Surrogate-model predictions

I4/mcm Zr2Si (001) grown on P4/mmm CoPt (001)
functional: surrogate r²SCAN+rVV10
work of separation (WoS): 4.43 J/m2

P-3m1 Sc2C (0001) grown on Pm-3m LaZn (110)
functional: surrogate r²SCAN+rVV10
work of separation (WoS): 1.96 J/m2

Cmcm Zr3AlN (001) grown on P-3m1 CaMg2As2 (0001)
functional: surrogate r²SCAN+rVV10
remark: this method failed a lab check: work of separation
work of separation (WoS): 1.43 J/m2

Pm-3m YbHg (110) grown on Fm-3m Mg2Si (110)
functional: surrogate r²SCAN+rVV10
remark: this method failed a lab check: work of separation
work of separation (WoS): 1.63 J/m2

P6/mmm NbAu2(10-10) on Fd-3m LaMg2(111)
functional: surrogate r²SCAN+rVV10
work of separation (WoS): 2.9 J/m2

P6_3/mmc InSe (0001) grown on R3c Ag3AsS3 (11-20)
functional: surrogate r²SCAN+rVV10
work of separation (WoS): 0.28 J/m2

Fm-3m HfB12 (111) grown on F-43m CdTe (111)B
functional: surrogate r²SCAN+rVV10
remark: this method failed a lab check: work of separation
work of separation (WoS): 1.12 J/m2

BaO (110)–Pd (111) interface
functional: surrogate r²SCAN+rVV10
remark: this method failed a lab check: a work of adhesion's change between two substrates
interfacial cleavage energy: 1.4 J/m2

Pm-3m FeRh (110) grown on Pm-3m VIr3 (100)
functional: surrogate r²SCAN+rVV10
work of separation (WoS): 5.26 J/m2

Pbcm CaNb2O4 (100) grown on Pnnm FeAs2 (101)
functional: surrogate r²SCAN+rVV10
work of separation (WoS): 1.71 J/m2

Pm-3m FeNi3 (111) grown on P6_3/mmc Nb2GaC (0001)
functional: surrogate r²SCAN+rVV10
work of separation (WoS): 5.2 J/m2

Pnma SrZnO2 (001) grown on P3_121 BaZnO2 (10-10)
functional: surrogate r²SCAN+rVV10
work of separation (WoS): 1.92 J/m2

Fm-3m NaCl (100) grown on Fm-3m Rb2PtCl6 (110)
functional: surrogate r²SCAN+rVV10
work of separation (WoS): 0.14 J/m2

Fm-3m Li2S(111) on C2/c LaNbO4(22-1)
functional: surrogate r²SCAN+rVV10
work of separation (WoS): 0.82 J/m2

P4/mmm MnPd (101) grown on Pm-3m Ti3InN (100)
functional: surrogate r²SCAN+rVV10
work of separation (WoS): 3.11 J/m2

P6/mmm HfB2(10-11) on Pm-3m ScPt3(110)
functional: surrogate r²SCAN+rVV10
work of separation (WoS): 4.53 J/m2

P2_1/m TaSe3 (10-2) grown on P-3m1 Zr5Te6 (11-20)
functional: surrogate r²SCAN+rVV10
work of separation (WoS): 1.19 J/m2

P-3m1 Ta2C (0001) grown on P2/c InTaO4 (110)
functional: surrogate r²SCAN+rVV10
remark: this method failed a lab check: work of separation
work of separation (WoS): 2.72 J/m2

Fm-3m Co2MnSi(110) on Pm-3m ScPt(110)
functional: surrogate r²SCAN+rVV10
work of separation (WoS): 3.35 J/m2

Fm-3m HfN (100) grown on F-43m InAs (110)
functional: surrogate r²SCAN+rVV10
remark: this method failed a lab check: work of separation
work of separation (WoS): 1.39 J/m2

Pm-3n Nb3Au (111) grown on P6_3/mmc PdTe (0001)
functional: surrogate r²SCAN+rVV10
work of separation (WoS): 3.66 J/m2

Pm-3m LiTl (100) grown on F-43m InAs (110)
functional: surrogate r²SCAN+rVV10
remark: this method failed a lab check: work of separation
work of separation (WoS): 1.11 J/m2

Fm-3m TiN (100) grown on Fm-3m YB12 (110)
functional: surrogate r²SCAN+rVV10
work of separation (WoS): 1.99 J/m2

P6/mmm ScB2 (0001) grown on Fm-3m K2SiF6 (110)
functional: surrogate r²SCAN+rVV10
remark: this method failed a lab check: work of separation
work of separation (WoS): 0.62 J/m2

P-6m2 InSe (0001) grown on P4mm PbTiO3 (100)
functional: surrogate r²SCAN+rVV10
work of separation (WoS): 0.33 J/m2

P6_3/mmc NiSb (0001) grown on Pm-3m FeNi3 (111)
functional: surrogate r²SCAN+rVV10
work of separation (WoS): 3.59 J/m2

Im-3m Nb (100) grown on F-43m InSb (100)
functional: surrogate r²SCAN+rVV10
remark: this method failed a lab check: work of separation
work of separation (WoS): 2.78 J/m2

P4mm BaTiO3 (100) grown on F-43m TiPtGe (110)
functional: surrogate r²SCAN+rVV10
work of separation (WoS): 1.94 J/m2

Pm-3m CuAu3 (100) grown on F-43m ZnSe (100)
functional: surrogate r²SCAN+rVV10
remark: this method failed a lab check: work of separation
work of separation (WoS): 1.41 J/m2

Pnma CaSnO3(100) on P-4m2 InGaSb2(100) [zincblende (110)]
functional: surrogate r²SCAN+rVV10
work of separation (WoS): 0.81 J/m2

R-3m RbErO2 (0001) grown on F-43m AlSb (111)A
functional: surrogate r²SCAN+rVV10
work of separation (WoS): 0.3 J/m2

P6_3/mmc Ti2InN (0001) grown on Pm-3m ErMg (111)
functional: surrogate r²SCAN+rVV10
work of separation (WoS): 3.29 J/m2